Estimates for ideal, clean interfaces

We ran estimated r2SCAN+rVV10 on Cmcm NbB (010)/Im-3m K (110) and found that its ideal work of separation (W_sep) is 0.75 J m⁻².
When Zr (0001) bonded to quartz-type SiO2 (0001) is calculated with estimated r2SCAN+rVV10 (remark: this method failed a lab check: a work of adhesion's change between two substrates), the separation work is 0.45 J m⁻².
We ran estimated r2SCAN+rVV10 on Fm-3m ThN(100) on Fm-3m Ir(111) and found that its ideal work of separation (W_sep) is 3.69 J m⁻².
We ran estimated r2SCAN+rVV10 on Pt (111) bonded to RuB2 (110) (remark: this method has passed no lab check, and failed one on pairs that react) and found that its separation work is 4.3 J m⁻².
We ran estimated r2SCAN+rVV10 on P4_2/mnm SnO2 (100)/Immm RbO (011) and found that its ideal work of separation (W_sep) is 0.64 J m⁻².
We ran estimated r2SCAN+rVV10 on P6/mmm TiB2(10-12) on P42/nmc HfO2(100) (remark: this method failed a lab check: work of separation) and found that its ideal work of separation (W_sep) is 2.24 J m⁻².
We ran estimated r2SCAN+rVV10 on Pm-3m VRh3 (110)/Fm-3m Ag (100) and found that its ideal work of separation (W_sep) is 2.94 J m⁻².
When Fm-3m TiC (100)/Fdd2 Ba3P4 (110) is calculated with estimated r2SCAN+rVV10 (remark: this method failed a lab check: work of separation), the ideal work of separation (W_sep) is 0.97 J m⁻².
We ran estimated r2SCAN+rVV10 on Fm-3m ScB12 (110)/Fm-3m BaF2 (110) (remark: this method failed a lab check: work of separation) and found that its ideal work of separation (W_sep) is 1.2 J m⁻².
When Pm-3m LaPd3 (110)/Fm-3m Ag (100) is calculated with estimated r2SCAN+rVV10, the ideal work of separation (W_sep) is 2.61 J m⁻².
We ran estimated r2SCAN+rVV10 on Cr (110) bonded to ReB2 (10−10) (remark: this method has passed no lab check, and failed one on pairs that react) and found that its separation work is 5.34 J m⁻².
We ran estimated r2SCAN+rVV10 on C2/c Ba2ZnO3(001) on Fm-3m AgBr(100) and found that its ideal work of separation (W_sep) is 0.89 J m⁻².
We ran estimated r2SCAN+rVV10 on P6_3/mcm Zr5Si3 (0001)/P4/mmm CoPt (101) and found that its ideal work of separation (W_sep) is 3.83 J m⁻².
We ran estimated r2SCAN+rVV10 on I4_1/amd Sn (100)/I4/mmm TiGa3 (001) and found that its ideal work of separation (W_sep) is 1.89 J m⁻².
We ran estimated r2SCAN+rVV10 on Fm-3m CoSi2(111) on Fm-3m Ir(111) and found that its ideal work of separation (W_sep) is 4.51 J m⁻².
When Pmn2_1 TaIrTe4 (001)/P6_3/mmc WS2 (0001) is calculated with estimated r2SCAN+rVV10 (remark: this method failed a lab check: work of separation), the ideal work of separation (W_sep) is 0.26 J m⁻².
We ran estimated r2SCAN+rVV10 on Imm2 Cu2SnTe3 (010)/R-3m Sb (0001) and found that its ideal work of separation (W_sep) is 0.26 J m⁻².
When P6/mmm YSi2 (10-10)/Fm-3m NiO (100) is calculated with estimated r2SCAN+rVV10 (remark: this method failed a lab check: work of separation), the ideal work of separation (W_sep) is 1.14 J m⁻².
When Pmmn Cu3Sn(021) on P4/mmm PdHg(110) is calculated with estimated r2SCAN+rVV10, the ideal work of separation (W_sep) is 1.99 J m⁻².
When Cu (111) bonded to SrO (001) is calculated with estimated r2SCAN+rVV10 (remark: this method failed a lab check: a work of adhesion's change between two substrates), the separation work is 0.9 J m⁻².
When Pnma Ca2Ge(011) on I-42d CuAlTe2(110) is calculated with estimated r2SCAN+rVV10, the ideal work of separation (W_sep) is 1.16 J m⁻².
When Pm-3m TiIr3 (111)/P6_422 TaSi2 (10-11) is calculated with estimated r2SCAN+rVV10, the ideal work of separation (W_sep) is 4.49 J m⁻².
When R-3c InF3(01-12) on R-3m Bi2Te3(0001) is calculated with estimated r2SCAN+rVV10, the ideal work of separation (W_sep) is 0.24 J m⁻².
We ran estimated r2SCAN+rVV10 on P4/mcc NbTe4 (111)/P-3m1 HfS2 (0001) (remark: this method failed a lab check: work of separation) and found that its ideal work of separation (W_sep) is 0.21 J m⁻².
When Fm-3m Ir(110) on P-3m1 TiSe2(0001) is calculated with estimated r2SCAN+rVV10, the ideal work of separation (W_sep) is 1.82 J m⁻².
When Fd-3m ScNi2 (100)/I4_1/a SrMoO4 (001) is calculated with estimated r2SCAN+rVV10 (remark: this method failed a lab check: work of separation), the ideal work of separation (W_sep) is 1.46 J m⁻².
When P6_3/mmc PtSb (10-11)/I4/mcm CsN3 (101) is calculated with estimated r2SCAN+rVV10 (remark: this method failed a lab check: work of separation), the ideal work of separation (W_sep) is 0.57 J m⁻².
When P6_3/mmc Sr (10-11)/P-6m2 NbN (10-12) is calculated with estimated r2SCAN+rVV10, the ideal work of separation (W_sep) is 2.57 J m⁻².
We ran estimated r2SCAN+rVV10 on Pm-3m FeNi3 (100)/P-31c Ti3O (10-10) and found that its ideal work of separation (W_sep) is 4.72 J m⁻².
We ran estimated r2SCAN+rVV10 on F-43m LuNiSb(110) on Fd-3m ZnRh2O4(110) and found that its ideal work of separation (W_sep) is 3.42 J m⁻².
When P4/nmm ZrS (001)/Fm-3m NaF (100) is calculated with estimated r2SCAN+rVV10 (remark: this method failed a lab check: work of separation), the ideal work of separation (W_sep) is 0.33 J m⁻².
We ran estimated r2SCAN+rVV10 on F-43m CdSe(110) on P63/mmc BaAgP(10-10) and found that its ideal work of separation (W_sep) is 0.71 J m⁻².